# Predictions of a model fitted to DFT for known or invented materials

| crystal | space group | functional | estimated energy gap including spin-orbit interaction [eV] |
|---|---|---|---|
| KTaOI4 | C2 | ML-HSE06+D3 | 1.62 |
| Cs2Ba3Si3O10 | C2/c | ML-HSE | 6.04 |